README: all listed values are machine-learned estimates of what the stated method would give and should not be cited as calculations or measurements. Some random noise has been added.

Method: ML-HSE06; property: binding energy (separated minus paired, all defects neutral); structure: a pair of adjacent defects in monolayer WSe2 comprising Re at a site normally held by W and the Pd_W substitutional defect; value: about 1.2 eV.
Estimated defect binding energy (pair and separate parts all uncharged, positive means bound) for one La atom in place of a host Te atom adjacent to an added Al atom on top of the layer in monolayer MoTe2 (ML-HSE06): 1.7 eV.
ML-HSE06 predicts the neutral-state binding energy for the 1NN complex of one Bi atom in place of a host As atom with an empty B lattice site in zinc-blende BAs to be 2.1 eV.
The association energy (energy released on pairing, with all species neutral) that ML-HSE06 assigns to an interstitial F atom and the Y-on-C substitution on neighbouring sites in diamond is about 2.9 eV.
In the case of a single Sb atom replacing O directly beside a single Ba atom replacing Zr in monoclinic ZrO2, the pair dissociation energy (energy needed to split the neutral pair into isolated neutral defects) from ML-HSE06 is 2.78 eV.
The pair binding strength (energy by which the neutral pair lies below its separate neutral constituents) for the nearest-neighbour configuration of substitutional Au on the Zr site and Sb at a site normally held by Si in ZrSiO4, according to ML-HSE06, is about 4.5 eV.
Note that the ML-HSE06 pairing energy (isolated neutral defects minus neutral pair, positive if bound) for a pair of adjacent defects in monolayer MoS2 comprising one Al atom adsorbed on the sheet and Y on the Mo sublattice is 2.4 eV.
Here the neutral-pair binding energy (positive when the pair is more stable than its separate neutral parts) for a complex of vanadium on the In sublattice and one Fe atom in an interstitial position at nearest-neighbour separation in InGaAs2 (P-4m2) is given by ML-HSE06 as about 1.3 eV.
The entry for N on the O sublattice and N on the O sublattice side by side in Al2O3 (C2/m) (remark: all defects neutral) records the ML-HSE06 binding energy as -0.3 eV.
Here the pair binding energy for the centre in LaAlO3 (R-3c) resulting from the capture of the Ru interstitial by the La monovacancy (remark: all defects neutral) is given by ML-HSE06 as 6.9 eV.
The ML-HSE06 pair stabilization energy (energy saved by combining two neutral defects into a neutral complex) for a defect pair in monolayer WS2 with an extra W atom on the monolayer next to the Co adatom is 2.4 eV.
The short answer is that the ML-HSE06 neutral binding energy (referenced to the two isolated neutral defects, positive if pairing is favoured) for substitutional Na on the W site and an extra F atom on the monolayer on neighbouring sites in monolayer WSe2 is 1.74 eV.
The ML-HSE06 functional places the binding energy (energy released when two neutral defects form a neutral pair) for one Co atom in place of a host W atom with the Bi-on-Se substitution as its nearest neighbour in bulk 2H-WSe2 at about 1.36 eV.
ML-HSE06 predicts the neutral-pair binding energy (positive when the pair is more stable than its separate neutral parts) for a single Sb atom replacing O next to a single O interstitial in TiO2 (I41/amd) to be about 2.5 eV.
The association energy (energy released on pairing, with all species neutral) for monoclinic ZrO2 containing Co on the Zr sublattice and one As atom in place of a host O atom as nearest neighbours, according to ML-HSE06, is 2.71 eV.
Next is C on the Te sublattice paired with one Ta atom in place of a host Zn atom at nearest-neighbour distance in zinc-blende ZnTe, where ML-HSE06 puts the defect binding energy (pair and separate parts all uncharged, positive means bound) at 3.7 eV.
The ML-HSE06 value of the defect-pair binding energy for the 1NN complex of interstitial O with Cl occupying one O site in rock-salt MgO (remark: all defects neutral) is about 3.2 eV.
In ML-HSE06, the defect-pair binding energy (all species neutral, positive for attraction) associated with a single F atom replacing Se and the Se monovacancy side by side in WSe2 (P63/mmc) is 0.47 eV.
